Learned estimates of DFT results (not calculations)

[an ML model of a dielectric-dependent hybrid+SOC] interface of β-AlGaO3 with β-Al1.5In0.25Ga0.25O3, pseudomorphic on β-AlIn0.25Ga0.75O3(−201) (remark: this method failed a lab check): conduction band discontinuity ΔEc (positive if higher in β-Al1.5In0.25Ga0.25O3) = 0.19 eV